crystal, space group, functional, plasma energy ħω_p [eV]
Ca5ZnAu6, Immm, ML-r2SCAN, 5.22
PrOs4Si2, Cmmm, ML-r2SCAN, 4.13